Estimated by a model fitted to DFT

NiB (110) [Cmcm]/Al2O3 (100) [C2/m] stack by estimated r2SCAN+rVV10 (remark: this method failed a lab check: work of separation) => work per unit area to separate the interface into two free surfaces 0.88 J/m2
ThSe (100) [Fm-3m]/CaMg2N2 (0001) [P-3m1] stack by estimated r2SCAN+rVV10 (remark: this method failed a lab check: work of separation) => work per unit area to separate the interface into two free surfaces 1.04 J/m2
Ni3Sn4 (100) [C2/m]/CuGaS2 (101) [I-42d] stack by estimated r2SCAN+rVV10 (remark: this method failed a lab check: work of separation) => work per unit area to separate the interface into two free surfaces 1.48 J/m2
Pm-3m CsBr(110) on P63mc CdS(11-20) by estimated r2SCAN+rVV10 => work per unit area to separate the interface into two free surfaces 0.29 J/m2
TbTe (100) [Fm-3m]/Zn (0001) [P6_3/mmc] stack by estimated r2SCAN+rVV10 => work per unit area to separate the interface into two free surfaces 0.96 J/m2
LiH (100) [Fm-3m]/SrBi2Ta2O9 (100) [Cmc2_1] stack by estimated r2SCAN+rVV10 => work per unit area to separate the interface into two free surfaces 0.81 J/m2
TiTe2 (0001) [P-3m1]/LaCd (100) [Pm-3m] stack by estimated r2SCAN+rVV10 => work per unit area to separate the interface into two free surfaces 1.88 J/m2
SrMg (100) [Pm-3m]/TiAlN2 (110) [P4/mmm] [rock salt (100)] stack by estimated r2SCAN+rVV10 => work per unit area to separate the interface into two free surfaces 1.27 J/m2
SrMg (100) [Pm-3m]/TbZn (111) [Pm-3m] stack by estimated r2SCAN+rVV10 => work per unit area to separate the interface into two free surfaces 1.74 J/m2
W (110) [Im-3m]/MgSb2O6 (100) [P4_2/mnm] stack by estimated r2SCAN+rVV10 (remark: this method failed a lab check: work of separation) => work per unit area to separate the interface into two free surfaces 3.72 J/m2
LaSe (100) [Fm-3m]/MoO3 (100) [Pnma] stack by estimated r2SCAN+rVV10 (remark: this method failed a lab check: work of separation) => work per unit area to separate the interface into two free surfaces 2.7 J/m2
WB (001) [I4_1/amd]/BaMg2P2 (10-11) [P-3m1] stack by estimated r2SCAN+rVV10 (remark: this method failed a lab check: work of separation) => work per unit area to separate the interface into two free surfaces 1.03 J/m2
NiSb2 (010) [Pnnm]/BaPd (010) [Cmcm] stack by estimated r2SCAN+rVV10 => work per unit area to separate the interface into two free surfaces 1.44 J/m2
ErMg (110) [Pm-3m]/ScTaO4 (110) [P2/c] stack by estimated r2SCAN+rVV10 (remark: this method failed a lab check: work of separation) => work per unit area to separate the interface into two free surfaces 2 J/m2
ThRh3 (100) [Pm-3m]/CdS (10-10) [P6_3mc] stack by estimated r2SCAN+rVV10 (remark: this method failed a lab check: work of separation) => work per unit area to separate the interface into two free surfaces 2.42 J/m2
TlCl (110) [Pm-3m]/LaCrO3 (100) [Pnma] stack by estimated r2SCAN+rVV10 => work per unit area to separate the interface into two free surfaces 0.79 J/m2